# Values estimated by a neural network

We ran ML-r2SCAN on the Sr-Zn-Ag-Sn compound Sr₄Zn₆AgSn₈ (space group Pm) and found that its interband part of Im ε(ω) at a photon energy of 0.5 eV is 39.7. When K2Rb4Cr3O9 (space group Imm2) is calculated with ML-r2SCAN+U, the volume per atom is 18.4 Å³ per atom. We ran ML-r2SCAN on the Al-Zn-Au compound Al₂Zn₄Au₅ (space group Immm) and found that its crystal density is 11.8 g cm⁻³. When Li₂BeF₄ (lithium beryllium fluoride) (space group Pnma) (at 300 K) is calculated with ML-r2SCAN, the percent of heat-carrying phonon scattering due to four-phonon processes is 15.4. When BiCuO₃ (bismuth copper oxide) (space group P2₁/c) is calculated with ML-r2SCAN, the zero-point energy (ZPE) is 60.2 meV per atom. When Cu₃TiS₄ (copper titanium sulfide) (space group R3̄m) is calculated with ML-r2SCAN, the shear wave velocity is 2.35 km s⁻¹. When ZrRuP₂ (zirconium ruthenium phosphide) (space group Pmn2₁) is calculated with ML-r2SCAN+rVV10, the saturation magnetisation μ_0M_s is 0.018 T. When a cubic NdCd(100)/tetragonal AlInP₂(100) [zincblende (110)] stack is calculated with ML-r2SCAN+rVV10 with HSE06 band edges (remark: this method failed a lab check; 4f levels left out), the p-type Schottky barrier height is 1.23 eV. When Sn2GeO4 (space group P21/m) is calculated with ML-r2SCAN+rVV10, the estimated ∂E_g/∂(ln V) is 4.67 eV. We ran ML-r2SCAN on SrZn2In2 (space group C2/m) and found that its C33 is 85 GPa. We ran ML-r2SCAN+rVV10 on Cu(001) on SrF2(111) (fluorite structure) and found that its interfacial distance is 2.30 Å. We ran ML-HSE06 on Ag3ZnF6 (space group P21/c) and found that its below-bandgap Fresnel reflectance is 0.089. When SrScIn (space group P4/nmm) is calculated with ML-r2SCAN, the interband part of Im ε(ω) at a photon energy of 1.25 eV is 22.1. We ran ML-r2SCAN on Sr₅Ni₆C₄ (strontium nickel carbide) (space group C2/m) and found that its optical reflectivity R at 633 nm is 41.7 %. We ran ML-r2SCAN on NZr₅Se₈ (space group C2/m) and found that its Debye temp. is 269 K. We ran ML-r2SCAN+rVV10 on La₄AuS₃ (lanthanum gold sulfide) (space group P6₃/mmc) and found that its smallest intraband plasma frequency is 1.99 eV. When LiCeTa₂O₈ (lithium cerium tantalum oxide) (space group I4̄) is calculated with ML-r2SCAN+U shifted to the HSE06 gap, the Abbe number is 10.1. When CaZn4O5 (space group P3m1) is calculated with ML-r2SCAN, the Debye temperature from the first moment of the phonon density of states is 592 K. When the Sc-Ru-Sn compound ScRu₂Sn (space group Fm3̄m) is calculated with ML-r2SCAN, the interband part of Im ε(ω) at a photon energy of 5 eV is 12.5. When Sb₂Pt₉In (space group P4/mmm) is calculated with ML-r2SCAN, the estimated band-gap energy (incl. SOC) is 0.00 eV. When Ba₃RaW₃SO₁₆ (space group Pm) is calculated with ML-GW (G₀W₀@r2SCAN), the estimated smallest valence-to-conduction band separation at the same k-point is 5.82 eV. We ran ML-r2SCAN on Y₂Ni₅Si₄ (yttrium nickel silicide) (space group C2/m) and found that its Poisson's ratio (μ) is 0.288. When Ba₄Ca₂Bi₂SbAs (space group P1̄) is calculated with ML-r2SCAN+rVV10, the C44 is 14.5 GPa. When the Mg-Ni-Pd compound Mg₂NiPd₉ (space group P4/mmm) is calculated with ML-r2SCAN, the shear wave velocity is 2.20 km s⁻¹.